Task: estimate the ML-r2SCAN meta-GGA result for Br<sub>3</sub>F<sub>11</sub>ScY<sub>3</sub>Zn (Cc, No. 9).
Answer: r2SCAN high-frequency relative permittivity 2.74

Task: estimate the ML-r2SCAN meta-GGA result for the (10-14) surface of RaSrO2 (R-3m).
Answer: ionization potential (IP) 3.25 eV

Q: What does ML-r2SCAN+rVV10 give for C8H8Cl4N4Pt (Cmce)?
A: The effective mass of a hole (m*<sub>h</sub>) is 4.9 m_0.

Q: What does ML-r2SCAN meta-GGA give for GeF2 (P212121)?
A: The ε(0) is 15.2.

Task: estimate the ML-r2SCANh result for MgZn2S3 (Pccn) (remark: without LO-TO splitting).
Answer: highest optical phonon frequency at Γ 384 cm^-1

Q: What does ML-r2SCAN+rVV10 give for Mo<sub>4</sub>Te<sub>3</sub> (P2<sub>1</sub>/m, No. 11)?
A: The formation energy from the elements is -0.14 eV/atom.

Task: estimate the ML-r2SCAN+rVV10 result for Tl(0001) on B-ended HfB<sub>2</sub>(0001) (remark: this method failed a lab check).
Answer: work of separation 2.07 J/m²

Q: What does ML-r2SCAN meta-GGA give for the (001) surface of Y3Sc4Si3Sb3 (Cmcm)?
A: The surface energy per unit area is 0.88 J/m².

Task: estimate the ML-DD-RSH-CAM result for a substitutional Sb impurity at the Ge site (Sb<sub>Ge</sub>) in chalcopyrite BeGeN<sub>2</sub> (remark: further charges may be stable).
Answer: trap level E<sub>t</sub> − E<sub>v</sub> (+/0) 4.41 eV

Task: estimate the ML-r2SCAN+rVV10 result for a-GaGeSe (atomic ratio Ga:Ge:Se = 23:22:55) (remark: a learned potential made the glass).
Answer: modulus of elasticity 33.6 GPa

Q: What does ML-r2SCAN+U and HSE06 give for FeNbNi<sub>2</sub>O<sub>6</sub> (R3, No. 146)?
A: The ε(0) is 20.2.

Q: What does ML-HSE06 hybrid DFT give for BeV2Pd21O48 (C2)?
A: The predicted energy band gap is 2.00 eV.

Task: estimate the ML-r2SCAN on a learned potential's paths result for La migration by the interstitial mechanism in LaNiB (Cmce) (path: the easiest).
Answer: diffusion energy barrier 0.68 eV

Q: What does ML-r2SCAN meta-GGA give for ScAs on InAlAs2(001)?
A: The interfacial energy is 0.86 J/m².

Q: What does ML-r2SCAN meta-GGA give for Nb<sub>4</sub>Sn<sub>2</sub>Ta<sub>3</sub>Ti<sub>3</sub>Zr<sub>4</sub> (P3m1, No. 156)?
A: The modulus of elasticity in shear is 42.9 GPa.

Q: What does ML-r2SCAN meta-GGA give for the AuFS(110) surface (P2<sub>1</sub>3, No. 198)?
A: The surface energy per unit area is 0.17 J/m².

Q: What does ML-r2SCAN meta-GGA give for Ho2Rh4Ge3As (P-4m2) (remark: 4f levels left out)?
A: The predicted energy band gap is 0.00 eV.

Q: What does an ML model of the study of a defect (r2SCAN, against HSE06's band edges) give for C in an interstitial position (C<sub>i</sub>) in ordered CdSe<sub>0.25</sub>S<sub>0.75</sub> (Pmn2<sub>1</sub>, No. 31) (remark: further charges may be stable)?
A: The formation energy of the defect with the Fermi level at mid-gap, under growth conditions that favour it is 4.46 eV.

Q: What does ML-r2SCAN+rVV10 give for the Pb<sub>2</sub>Pd<sub>3</sub>Sb(20-21) surface (P6<sub>3</sub>/mmc, No. 194)?
A: The surface energy per unit area is 1.02 J/m².

Q: What does ML-HSE06 hybrid DFT give for Ba<sub>3</sub>HfO<sub>9</sub>Zr<sub>2</sub> (P-3m1, No. 164)?
A: The electronic contribution to the dielectric constant is 4.17.

Q: What does ML-r2SCAN+rVV10 give for TiNbS<sub>4</sub> in bilayer form (remark: this method failed a lab check)?
A: The work of separation is 0.349 J/m².

Q: What does ML-r2SCAN meta-GGA give for O<sub>6</sub>Se<sub>3</sub>SrZn<sub>2</sub> (I-42d, No. 122)?
A: The effective mass of electrons is 2.14 m_0.

Task: estimate the ML-r2SCAN meta-GGA result for the (001) surface of DyFeSi (P4/nmm).
Answer: surface energy per unit area 0.79 J/m²

Q: What does ML-r2SCAN meta-GGA give for Ge<sub>3</sub>Pt<sub>4</sub>Sr<sub>2</sub> (P-6m2, No. 187)?
A: The bulk modulus K is 105 GPa.